| Crystal | Symmetry | Case | Method | Remark | Result |
|---|---|---|---|---|---|
| SrPd2Zn9 | I41/amd | - | ML-DFT-r2SCAN | - | reflectance (633 nm) 70.9 % |
| Sn(100) bonded to MgSiN2(010) | - | - | ML-r2SCAN+rVV10 | - | spacing 2.30 Å |
| Sr4SbPO | I4mm | - | ML-r2SCAN+rVV10 and r2SCAN | - | largest longitudinal d 8.6 pC/N |
| Mg6Bi3As | Ia-3 | C on the As site, optimal growth conditions for forming the defect | ML-r2SCAN with HSE06 band edges | further charges may be stable | formation energy with Fermi level at valence band top (charge -1) 2.77 eV |
| ThRuH6 | R-3m | - | ML-DFT-HSE06 | - | predicted band gap with spin-orbit coupling 3.21 eV |
| Cs2CaF3Cl | Immm | - | ML-r2SCAN+rVV10 shifted to the HSE06 gap | - | birefringence at 589 nm 0.0131 |
| Y3ScP4 | C2/m | - | ML-DFT-r2SCAN | - | interband ε2 (3 eV) 9.4 |
| RbBi(CO3)2 | C2/c | - | ML-r2SCAN with spin–orbit coupling | - | valence spin splitting coefficient α 0.0000 eV Å |